A fitted model's guesses

ML-r2SCAN run on Ba₂Ag₃InAl₄ (P4̄m2), V_Al⁰, Al-rich finished: defect formation enthalpy ΔHf = 0.91 eV
ML-r2SCAN run on Ba₃SrPb₄O₁₂ (I4mm), V_Sr⁰, Sr-rich finished: defect formation enthalpy ΔHf = 9.61 eV
ML-r2SCAN run on Sc₄NbRh₅ (I4/mmm), V_Rh⁰, Rh-rich finished: defect formation enthalpy ΔHf = 1.72 eV
ML-r2SCAN+rVV10 run on defect chalcopyrite HgIn₂Se₄, V_Se⁰, Se-rich finished: defect formation enthalpy ΔHf = 1.90 eV
ML-r2SCAN run on Y₇Zr₈OsN₁₆ (P1̄), V_N⁰, N-rich finished: defect formation enthalpy ΔHf = 2.52 eV
ML-r2SCAN run on BeSiN₂ (Pna2₁), V_Be⁰, Be-rich finished: defect formation enthalpy ΔHf = 7.49 eV
ML-r2SCAN run on Sc6In2N (P-3m1), neutral N vacancy, N-rich finished: defect formation enthalpy ΔHf = 4.56 eV
ML-r2SCAN run on La₃CoGaS₇ (P6₃), V_S⁰, S-rich finished: defect formation enthalpy ΔHf = 2.32 eV
ML-r2SCAN run on Cs₄GaAlSb₄ (Pnma), V_Al⁰, Al-rich finished: defect formation enthalpy ΔHf = 1.98 eV
ML-r2SCAN+rVV10 run on Cd₃Mg₇Cl₁₆ (P1̄), V_Cd⁰, Cd-rich finished: defect formation enthalpy ΔHf = -0.42 eV
ML-r2SCAN+rVV10 run on WS2 (R3m), neutral W vacancy, W-rich finished: defect formation enthalpy ΔHf = 6.77 eV
ML-r2SCAN run on Ca₂₃Gd₈B₂N₉ (Fm3̄m), V_Gd⁰, Gd-rich finished: defect formation enthalpy ΔHf = 1.95 eV